1. EuAlGe [P213]: ML-DFT (r2SCAN) reflectance (650 nm) 47.0 %
2. rhombohedral Ag₄InGe₃ [#146]: ML-DFT (r2SCAN) reflectance (650 nm) 73.5 %
3. orthorhombic ScTaB₄ [#71]: ML-DFT (r2SCAN) reflectance (650 nm) 54.8 %
4. WRhIn2 [Amm2]: ML-DFT (r2SCAN) reflectance (650 nm) 54.8 %
5. tetragonal Nb₄GaB [#124]: ML-DFT (r2SCAN) reflectance (650 nm) 58.3 %
6. monoclinic Pd₃Mo [#10]: ML-DFT (r2SCAN) reflectance (650 nm) 67.4 %
7. orthorhombic Sc₃Cu₄Al₄ [#71]: ML-DFT (r2SCAN) reflectance (650 nm) 56.6 %
8. TiTh4Co5 [P4/mmm]: ML-DFT (r2SCAN) reflectance (650 nm) 54.1 %
9. cubic BaLaPd₄ [#216]: ML-DFT (r2SCAN) reflectance (650 nm) 53.3 %
10. orthorhombic Ag₆GaSn [#25]: ML-DFT (r2SCAN) reflectance (650 nm) 72.3 %
11. hexagonal ordered La₂ZnGe₀.₅Si₂.₅ [#187]: ML-DFT (r2SCAN) reflectance (650 nm) 54.5 %
12. tetragonal ZrRhIrPd [#119]: ML-DFT (r2SCAN) reflectance (650 nm) 53.8 %
13. hexagonal Zr₁₄CuIn [#187]: ML-DFT (r2SCAN) reflectance (650 nm) 60.9 %
14. Ca5Pd4Zn [P4/mmm]: ML-DFT (r2SCAN) reflectance (650 nm) 77.3 %
15. tetragonal MnZn₂Ni₇IrPt₅ [#139]: ML-DFT (r2SCAN) reflectance (650 nm) 66.9 %
16. cubic Ca₂Ir [#225]: ML-DFT (r2SCAN) reflectance (650 nm) 49.3 %
17. Rh2Au [Immm]: ML-DFT (r2SCAN) reflectance (650 nm) 77.7 %
18. hexagonal Hf₄Ta₄AlCuRh [#187]: ML-DFT (r2SCAN) reflectance (650 nm) 59.7 %
19. WCo3 [I4/mmm]: ML-DFT (r2SCAN) reflectance (650 nm) 60.6 %
20. trigonal ScAuBi₂ [#164]: ML-DFT (r2SCAN) reflectance (650 nm) 63.4 %
21. Mo4GeC2 [Cmcm]: ML-DFT (r2SCAN) reflectance (650 nm) 61.5 %
22. trigonal Nb₄F₂CN [#164]: ML-DFT (r2SCAN) reflectance (650 nm) 55.9 %
23. tetragonal Ba₂Ca₂In₂SnCN₂ [#99]: ML-r²SCAN+rVV10 reflectance (650 nm) 40.5 %
24. monoclinic BaSr₂Cd₂Ga₂Pd₃ [#6]: ML-DFT (r2SCAN) reflectance (650 nm) 62.4 %